compound, space group, functional, result
Mg2GaVO6, P21/c, ML-r²SCAN, mh* 3.10 m0
Ba7RaMn4Po4O24, P1, ML-r2SCAN+U, mh* 1.89 m0
Ga2KTlBr4, P2/m, ML-r2SCAN+rVV10, mh* 0.43 m0
CaCuSbS3, Pbam, ML-r²SCAN, mh* 2.00 m0
Sr2Ga2Te5, Cc, ML-r²SCAN, mh* 0.85 m0
CuPtSeO6, C2/c, ML-r²SCAN, mh* 3.3 m0
AgGdO2, C2, ML-r²SCAN, mh* 2.32 m0
K5Sr4Sc3I2O10, P-1, ML-r2SCAN+rVV10, mh* 3.9 m0
Sr4As2O, Cmce, ML-r2SCAN+rVV10, mh* 0.85 m0
MnSiS3, P21/c, ML-r2SCAN+rVV10, mh* 5.1 m0
AgSbH2Cl8, C2/m, ML-r2SCAN+rVV10, mh* 2.51 m0
YAgOS, P1, ML-r²SCAN, mh* 1.04 m0
K6HfAu2Br2Cl12, P4/mmm, ML-r2SCAN+rVV10, mh* 0.79 m0
Ni6VO8, Fm-3m, ML-r2SCAN+U, mh* 4.3 m0
ZnAlPS, P3m1, "ML-HSE06 with spin-orbit coupling where it matters, averaged at 300 K, over all directions", avg. mh* at the HSE06 level 0.71 m0
MnH9C12N8Cl, Cmcm, ML-r2SCAN+rVV10, mh* 13.6 m0
H25C18S8ClO3, P21, ML-r2SCAN+rVV10, mh* 14.1 m0
BaGa4O7, P-31c, ML-r²SCAN, mh* 2.86 m0
RaBeBr4, Pnna, ML-r2SCAN+rVV10, mh* 3.10 m0
Cs8O3Br2, C2/m, ML-r2SCAN+rVV10, mh* 8.6 m0
WF3I, P-1, ML-r2SCAN+U+rVV10, mh* 1.97 m0
YUO2Br2, P4mm, ML-r2SCAN+U, mh* 17.4 m0
(MoH4)2H2As2O6, Pccn, ML-r2SCAN+rVV10, mh* 3.4 m0
Rb2NaNbOF5, I4mm, ML-r²SCAN, mh* 25.7 m0